ZrTeS bilayer by ML-r2SCAN+rVV10 (remark: this method failed a lab check) -> work of separation 0.28 J/m²
SiAlHfON glass (20.6 at.% Si, 12.1 at.% Al, 7.7 at.% Hf, 29.8 at.% O and 29.8 at.% N) by ML-DFT-r2SCAN (remark: a learned potential made the glass) -> static dielectric constant 10
P2_13 RhSi(110) contact on F-43m ZnS(100) by ML-r2SCAN+rVV10 with HSE06 band edges (remark: this method failed a lab check) -> electron barrier 1.7 eV
Bi(0001) deposited on YF3(010) (β-YF3 type) by ML-r2SCAN+rVV10 with HSE06 band edges -> electron barrier 3.7 eV